Au(111)/monolayer HfS₂ contact
functional: ML-r2SCAN+rVV10
work of adhesion W_adh for rigid separation: 0.53 J m-2

monolayer Bi2Te3 on Zn(0001)
functional: ML-r2SCAN+rVV10
work of adhesion W_adh for rigid separation: 0.45 J m-2

TiC(100)/monolayer ZrSe₂ contact
functional: ML-r2SCAN+rVV10
work of adhesion W_adh for rigid separation: 0.54 J m-2

monolayer PtSe2 on CuZn(110)
functional: ML-r2SCAN+rVV10
work of adhesion W_adh for rigid separation: 0.92 J m-2

Pb(110)/monolayer WSi₂N₄ contact
functional: ML-r2SCAN+rVV10
work of adhesion W_adh for rigid separation: 0.29 J m-2

NiTe₂/monolayer ZrSe₃ contact
functional: ML-r2SCAN+rVV10
work of adhesion W_adh for rigid separation: 0.35 J m-2

PdTe₂/monolayer MoSe₂ contact
functional: ML-r2SCAN+rVV10
work of adhesion W_adh for rigid separation: 0.29 J m-2

TaN(110)/monolayer MoS₂ contact
functional: ML-r2SCAN+rVV10
work of adhesion W_adh for rigid separation: 1.71 J m-2

NbS₂/monolayer phosphorene contact
functional: ML-r2SCAN+rVV10
work of adhesion W_adh for rigid separation: 0.36 J m-2

W(110)/monolayer SnSe₂ contact
functional: ML-r2SCAN+rVV10
work of adhesion W_adh for rigid separation: 6.30 J m-2

monolayer SnSe on Pt(110)
functional: ML-r2SCAN+rVV10
work of adhesion W_adh for rigid separation: 3.30 J m-2

Pb(111)/monolayer arsenene contact
functional: ML-r2SCAN+rVV10
work of adhesion W_adh for rigid separation: 0.41 J m-2

Cu(110)/monolayer SnSe₂ contact
functional: ML-r2SCAN+rVV10
work of adhesion W_adh for rigid separation: 3.69 J m-2

monolayer ZrS2 on Y(10-10)
functional: ML-r2SCAN+rVV10
work of adhesion W_adh for rigid separation: 3.11 J m-2

VTe₂/monolayer WSe₂ contact
functional: ML-r2SCAN+rVV10
work of adhesion W_adh for rigid separation: 0.29 J m-2

NiSi₂(111)/monolayer BiOCl contact
functional: ML-r2SCAN+rVV10
work of adhesion W_adh for rigid separation: 0.25 J m-2